Estimates for ideal, clean interfaces

estimated r²SCAN+rVV10 predicts that zinc(0001) grown on RbHoO2(0001) (remark: this method failed a lab check: work of separation) has an interfacial work of separation of 0.36 J/m².
estimated r²SCAN+rVV10 gives Pnma NdScO3(001) on P4mm BaTiO3(110) an interfacial work of separation of 2.92 J/m².
estimated r²SCAN+rVV10 predicts that SrMg(100) grown on Mg3NF3(100) (remark: this method failed a lab check: work of separation) has an interfacial work of separation of 1.15 J/m².
estimated r²SCAN+rVV10 predicts that Hf3AlN(021) grown on LiTl(100) has an interfacial work of separation of 2.18 J/m².
estimated r²SCAN+rVV10 gives lead metaantimonate (11-20) grown on cubic zinc sulfide (110) an interfacial work of separation of 1.13 J/m².
estimated r²SCAN+rVV10 predicts that P63/mmc V2AlC(10-10) on C2/c Ta2O5(110) (remark: this method failed a lab check: work of separation) has an interfacial work of separation of 1.35 J/m².
estimated r²SCAN+rVV10 gives platinum(100) grown on CaIn2P2(10-12) (remark: this method failed a lab check: work of separation) an interfacial work of separation of 3.6 J/m².
estimated r²SCAN+rVV10 predicts that holmium monotelluride (100) grown on tungsten disilicide (101) has an interfacial work of separation of 1.82 J/m².
estimated r²SCAN+rVV10 predicts that Pd3Sn(111) grown on zinc(0001) has an interfacial work of separation of 2.03 J/m².
estimated r²SCAN+rVV10 predicts that Nb3S4(11-20) grown on zirconium(0001) has an interfacial work of separation of 2.78 J/m².
estimated r²SCAN+rVV10 gives LaRh2(111) grown on 1T'-MoTe2(001) an interfacial work of separation of 1.52 J/m².
estimated r²SCAN+rVV10 gives hexagonal cadmium selenide (11-20) grown on strontium molybdate (112) an interfacial work of separation of 0.51 J/m².
estimated r²SCAN+rVV10 predicts that titanium diboride (10-12) grown on aluminum nitride (10-10) (remark: this method failed a lab check: work of separation) has an interfacial work of separation of 2.34 J/m².
estimated r²SCAN+rVV10 predicts that AuSn(0001) grown on diiridium phosphide (111) has an interfacial work of separation of 2.38 J/m².
estimated r²SCAN+rVV10 predicts that HfRu(110) grown on platinum ditelluride (0001) has an interfacial work of separation of 1.89 J/m².
estimated r²SCAN+rVV10 predicts that FeNi(001) grown on ZrPtGe(101) has an interfacial work of separation of 3.64 J/m².
estimated r²SCAN+rVV10 predicts that calcium magnesium nitride (0001) grown on cubic germanium telluride (100) has an interfacial work of separation of 0.85 J/m².
estimated r²SCAN+rVV10 predicts that neodymium diselenide (100) grown on praseodymium oxychloride (001) has an interfacial work of separation of 0.8 J/m².
estimated r²SCAN+rVV10 gives gold(111) grown on vanadium dihydride (111) an interfacial work of separation of 2.4 J/m².
estimated r²SCAN+rVV10 gives Cmcm InVO4(010) on P3121 Te(10-10) an interfacial work of separation of 0.47 J/m².
estimated r²SCAN+rVV10 predicts that zirconium(0001)/sodium chloride (001) (rock salt type) (remark: this method failed a lab check: a work of adhesion's change between two substrates) has an interfacial work of separation of 0.64 J/m².
estimated r²SCAN+rVV10 predicts that TiRe(111) grown on gallium phosphide (111)B (remark: this method failed a lab check: work of separation) has an interfacial work of separation of 4.35 J/m².
estimated r²SCAN+rVV10 predicts that P-4m2 InGaAs2(100) [zincblende (110)] on Pnma SnSe(100) has an interfacial work of separation of 0.38 J/m².
estimated r²SCAN+rVV10 predicts that Fm-3m NdSe(100) on I4/mcm Ta2Ni(110) has an interfacial work of separation of 2.65 J/m².
estimated r²SCAN+rVV10 predicts that yttrium niobate (010) grown on InSiTe3(0001) has an interfacial work of separation of 0.31 J/m².
estimated r²SCAN+rVV10 gives titanium dioxide (112) [I4_1/amd] grown on copper(I) bromide (110) an interfacial work of separation of 0.21 J/m².
estimated r²SCAN+rVV10 predicts that ZrRu(100) grown on YGa2(0001) has an interfacial work of separation of 3.81 J/m².
estimated r²SCAN+rVV10 predicts that calcium pyroniobate (110) grown on RbDyO2(10-14) has an interfacial work of separation of 0.96 J/m².
estimated r²SCAN+rVV10 predicts that erbium(10-11) grown on molybdenum(100) has an interfacial work of separation of 3.71 J/m².
estimated r²SCAN+rVV10 predicts that ruthenium(0001) grown on Mn2Au(001) has an interfacial work of separation of 4.14 J/m².
estimated r²SCAN+rVV10 gives R-3m HgIn(10-14) on P-6m2 TaN(10-11) an interfacial work of separation of 2.72 J/m².
estimated r²SCAN+rVV10 gives tantalum diantimonide (10-1) grown on ThNi2(0001) an interfacial work of separation of 2.55 J/m².